Neural-network predictions for possibly hypothetical materials (not calculations)

Within ML-DFT-HSE06, hexagonal Mo13Rb3Se32Ta3 (space group P-6m2) is found to have a predicted bandgap of 1.38 eV.
Fm-3m MgO(100) on Pm-3m ZrRh3(100) was studied in ML-r²SCAN+rVV10 (remark: this method failed a lab check), where its ideal work of separation (W_sep) equals 1.45 J/m².
Zn0.5Cd0.5Se/In0.1875Al0.625Ga0.1875As0.1875Sb0.8125 on GaAs0.3125Sb0.6875(001) was studied in ML-HSE06 with spin–orbit coupling (remark: this method failed a lab check), where its CBM of the second layer relative to the first layer equals 0.89 eV.
Be45Nb6In3Cu7Si2 (space group R-3m) was studied in ML-DFT-r2SCAN, where its free-carrier plasma frequency equals 2.80 eV.
Within ML-r²SCAN+rVV10 with HSE06 band edges, a Ta(110) contact to SrBi2O4(100) (remark: this method failed a lab check) is found to have an n-type Schottky barrier height of 0.29 eV.
Within ML-r²SCAN+rVV10 with HSE06 band edges, the Ag(111)–zircon-type YPO4(100) interface is found to have an n-type Schottky barrier height of 3.57 eV.
monoclinic Cr5Ge (space group C2/c) was studied in ML-DFT-r2SCAN, where its predicted bandgap equals 0.00 eV.
Within an ML model of a dielectric-dependent hybrid with spin–orbit coupling, the PbSnO3/La0.5Bi0.5In0.5Lu0.5O3 interface (substrate: SrTiO3(001)) (remark: this method failed a lab check) is found to have a VBM of the first layer relative to the second layer of -0.32 eV.
hexagonal AsAu2Pd2Sb (space group P-6m2) was studied in ML-DFT-HSE06, where its predicted bandgap equals 0.00 eV.
Within ML-DFT-HSE06, rhombohedral C3A (space group R-3m) is found to have a predicted bandgap of 4.86 eV.
monoclinic LaSeO4·2H2O (space group C2/c) was studied in ML-r²SCAN+rVV10, where its conduction-band effective mass equals 4.6 m0.
hexagonal Cu3Mg2Y (space group P6_3/mmc) was studied in ML-r²SCAN, quasi-harmonic to first order, where its average linear CTE at room temperature (r2SCAN) equals 16.3 10⁻⁶/K.
tetragonal Ag2CdSe4Si (001) (space group I-42m) (from the bulk band edges) was studied in ML-r²SCAN+rVV10, where its ionization potential (IP) equals 5.08 eV.
Within ML-r²SCAN+rVV10 with HSE06 band edges, single-layer PtTe2 supported on Ni(100) (remark: this method failed a lab check) is found to have an n-type Schottky barrier height of 0.99 eV.
ErMn2Si2 (space group I4/mmm) was studied in ML-DFT-r2SCAN, where its bulk modulus B equals 112 GPa.
Within ML-DFT-r2SCAN, monoclinic LiRbS21Se4W12 (space group Cm) is found to have a predicted bandgap of 1.62 eV.
tetragonal AuMoNSr2 (110) (space group P4/mmm) was studied in ML-DFT-r2SCAN, where its surface formation energy equals 0.78 J/m².
Within ML-HSE06 with spin–orbit coupling, the GaAs1−xPx (x = 0.5625)/In0.3125Al0.5625Ga0.125P interface (substrate: GaP(001)) (remark: this method failed a lab check) is found to have a CBM of the second layer relative to the first layer of -0.41 eV.
Within ML-r²SCAN+rVV10 on a learned potential's paths, S migration by the interstitial mechanism in CsAlSeS (space group Cc) (path: the easiest) is found to have a diffusion barrier of 0.42 eV.
Ia-3 Pr2O3(100) on Cmc21 Cs2Se3(010) was studied in ML-r²SCAN+rVV10 with HSE06 band edges (remark: 4f levels left out), where its VBM of the film relative to the substrate equals -1.35 eV.
Within ML-r²SCAN+rVV10, monoclinic GeIn2N4Zn (space group Pc) is found to have a shear modulus G of 73 GPa.
Within ML-DFT-r2SCAN, glassy Mg0.89Hf0.07Y0.04O0.89N0.133 (remark: a learned potential made the glass) is found to have a static relative permittivity of 11.7.
trigonal GeO6RuSi (11-20) (space group P-31m) was studied in ML-r²SCAN+rVV10, where its surface formation energy equals 1.72 J/m².
hexagonal AlSnUY (0001) (space group P6_3/mcm) was studied in ML-DFT-r2SCAN, where its surface formation energy equals 1.20 J/m².